tetragonal Ca5IrPt4 (P4/mmm)
functional: ML-r²SCAN
reflectance (633 nm): 75.0 %

tetragonal MgRuSc3 (I4mm)
functional: ML-r²SCAN
elastic constant (C33): 88 GPa

monoclinic CrSb2Se6 (C2/m)
functional: ML-r²SCAN+rVV10
largest spin moment within a sphere: 2.78 μB

monoclinic Ca2O9Rb2Si3 (Pc)
functional: ML-r²SCAN
largest clamped film e31f: 0.38 C/m²